We used a machine-learned model to estimate what the named method would give for every value below; these are not calculations or measurements. Some random noise has been added.

For P on the Si sublattice at the interface of SiGe(001) with an overlayer of Tm (hcp) (remark: an idealized interface), surrogate r2SCAN gives the interface segregation energy (referenced to the dopant inside the semiconductor, negative if the best interface site attracts it) as about -1.78 eV.
The segregation energy per dopant atom that surrogate r2SCAN assigns to an interface between HfGe (FeB type) and Ge(110) containing the Sb-on-Ge substitution (remark: an idealized interface) is -1.0 eV.
The surrogate r2SCAN result for the dopant segregation energy (best interface site relative to the semiconductor interior, negative if the interface is preferred) of a substitutional B atom at the plane of contact between Gd5Si3 and Ge(111) (remark: an idealized interface) is about -0.5 eV.
Modelling a single Au interstitial at the interface of Si(001) with an overlayer of amorphous ErLaO3 (remark: an idealized interface; a learned potential made the glass) with surrogate r2SCAN, one finds that the minimum segregation energy (interface minus semiconductor interior, at the most favourable site) is about -1.5 eV.
The short answer is that the surrogate r2SCAN energy of segregation (dopant at the optimal interface site minus dopant in the semiconductor) for As substituting for Si sitting between the Bi film and the Si(001) surface (remark: an idealized interface) is -0.6 eV.
The interfacial dopant segregation energy for the Cr (bcc)/Si(111) interface with substitutional In (remark: an idealized interface), according to surrogate r2SCAN, is -1.0 eV.
What does surrogate r2SCAN give for the interfacial segregation energy of a single N interstitial at the plane of contact between Ag and SiGe(001) (remark: an idealized interface)? about -0.9 eV.
The surrogate r2SCAN number for the segregation energy (dopant energy at the best interface site minus that inside the semiconductor) of the P-on-Si substitution located at the Si(001)/amorphous In0.9P0.1O1.6 boundary (remark: an idealized interface; a learned potential made the glass) is -0.9 eV.
Within the surrogate r2SCAN approximation, the segregation energy (dopant energy at the best interface site minus that inside the semiconductor) for the Pd interstitial at the interface of Ir2Si on Ge(001) (remark: an idealized interface) takes the value -1.6 eV.
The dopant segregation energy (positive if the dopant prefers the semiconductor interior to every interface site) that surrogate r2SCAN assigns to an interstitial H atom at the Ge(110) face beneath a layer of NbSi2 (remark: an idealized interface) is about -1.7 eV.
Method: surrogate r2SCAN; property: interface segregation energy (lowest-energy interface site minus semiconductor bulk site); structure: the WSi2/Ge(001) interface with interstitial Zn (remark: an idealized interface); value: -1.4 eV.
In the case of the YSn3/SiGe(001) interface with the Ta interstitial (remark: an idealized interface), the best-site segregation energy from surrogate r2SCAN is -2.11 eV.
Question: For the Mo3Ge/Si(001) heterointerface hosting the Sb_Si substitutional defect (remark: an idealized interface), what is the segregation energy (dopant energy at the best interface site minus that inside the semiconductor) in surrogate r2SCAN? Answer: -1.3 eV.
Surrogate r2SCAN predicts the segregation energy per atom (most stable interface position minus a position inside the semiconductor) for the Hf interstitial at the buried interface of Pd-covered Si(001) (remark: an idealized interface) to be about -2.73 eV.
According to surrogate r2SCAN, the interfacial segregation energy (energy at the preferred interface site, taking the semiconductor interior as zero) for the Ni interstitial located at the Ge(001)/amorphous La0.6Al0.4O1.5 boundary (remark: an idealized interface; a learned potential made the glass) equals -1.44 eV.
